Compound; Symmetry; System; Theory; Remark; Result
KCuSb₄; Pnma; -; ML-r2SCAN meta-GGA; -; E_f -0.2 eV atom⁻¹
P6₃/mmc Ta₂AlC(0001)/P6₃cm YInO₃(112̄0) stack; -; -; ML-r2SCAN+rVV10 with HSE06 band edges; this method failed a lab check; n-type Schottky barrier 0.1 eV
Ag2Al2TeS3; C2; Te vacancy; ML-DD-RSH-CAM; further charges may be stable; transition level ε(0/−) measured from the VBM 2.2 eV
AlC₃Sb₃; P6₃/mmc; -; ML-r2SCAN+rVV10; -; estimated band-gap energy 0.0 eV